Learned estimates of DFT results for possibly hypothetical materials:

When La4Mg9Sc6Ag4Pt15 (Immm, orthorhombic) is calculated with ML-DFT-r2SCAN, the T_lum (film thickness 10 nm) is 32.1 %.
We ran ML-DFT-r2SCAN on Ca3AlNb3 (C2/m, monoclinic) and found that its T_lum (film thickness 10 nm) is 26.7 %.
We ran ML-DFT-r2SCAN on Ni5AgSi2 (Pbam) and found that its T_lum (film thickness 10 nm) is 24.4 %.
When CoPd6Pt (C2/m, monoclinic) is calculated with ML-DFT-r2SCAN, the T_lum (film thickness 10 nm) is 19.4 %.
When CeNiGeO (P4/nmm, tetragonal) is calculated with ML-DFT-r2SCAN, the T_lum (film thickness 10 nm) is 41.0 %.
When Y4NiPt3 (Pm, monoclinic) is calculated with ML-DFT-r2SCAN, the T_lum (film thickness 10 nm) is 28.0 %.
We ran ML-DFT-r2SCAN on Zr2Ni2Cu2MgAl (Cm, monoclinic) and found that its T_lum (film thickness 10 nm) is 24.2 %.
We ran ML-DFT-r2SCAN on RbZnSn3 (Cmcm, orthorhombic) and found that its T_lum (film thickness 10 nm) is 21.5 %.
We ran ML-DFT-r2SCAN on Mg6PdGa2 (P-62m, hexagonal) and found that its T_lum (film thickness 10 nm) is 17.3 %.
We ran ML-DFT-r2SCAN on CaPt6P2 (P4/mmm, tetragonal) and found that its T_lum (film thickness 10 nm) is 20.3 %.
When Sc3NiCu (Cmcm, orthorhombic) is calculated with ML-DFT-r2SCAN, the T_lum (film thickness 10 nm) is 42.9 %.
We ran ML-DFT-r2SCAN on NbW4Ga10 (I4/mmm) and found that its T_lum (film thickness 10 nm) is 19.4 %.